Within ML-r2SCAN+rVV10 with HSE06 band edges, trigonal SiO<sub>2</sub>(10-10) on top of Ta<sub>3</sub>N<sub>5</sub>(110) is found to have a VBO (SiO<sub>2</sub> relative to Ta<sub>3</sub>N<sub>5</sub>) of -2.4 eV.
Within ML-r2SCAN+rVV10 with HSE06 band edges, KMnF<sub>3</sub>(100) on top of TiO<sub>2</sub>(100) [P4<sub>2</sub>/mnm] is found to have a VBO (KMnF<sub>3</sub> relative to TiO<sub>2</sub>) of 0.5 eV.
Within ML-r2SCAN+rVV10 with HSE06 band edges, P63/mmc LaSeF(10-10) on R-3m RbLaS2(0001) is found to have a VBO (LaSeF relative to RbLaS<sub>2</sub>) of -1.3 eV.
Within ML-r2SCAN+rVV10 with HSE06 band edges, BaZnO<sub>2</sub>(0001) on top of monoclinic Ga<sub>2</sub>O<sub>3</sub>(100) is found to have a VBO (BaZnO<sub>2</sub> relative to Ga<sub>2</sub>O<sub>3</sub>) of 1.5 eV.
Within ML-r2SCAN+rVV10 with HSE06 band edges, R3m Ga3PO7(11-20) on Pm-3m RbCaF3(110), fit 3 is found to have a VBO (Ga<sub>3</sub>PO<sub>7</sub> relative to RbCaF<sub>3</sub>) of 1.5 eV.
Within ML-r2SCAN+rVV10 with HSE06 band edges, CrSBr(001) on top of ZnTe(110) is found to have a VBO (CrSBr relative to ZnTe) of -1.4 eV.
Ho<sub>2</sub>O<sub>2</sub>Se(0001) on top of AlSb(110) was studied in ML-r2SCAN+rVV10 with HSE06 band edges (remark: 4f levels left out), where its VBO (Ho<sub>2</sub>O<sub>2</sub>Se relative to AlSb) equals -1.3 eV.
Na<sub>2</sub>S<sub>5</sub>(110) on top of BaPdS<sub>2</sub>(110) was studied in ML-r2SCAN+rVV10 with HSE06 band edges, where its VBO (Na<sub>2</sub>S<sub>5</sub> relative to BaPdS<sub>2</sub>) equals -0.8 eV.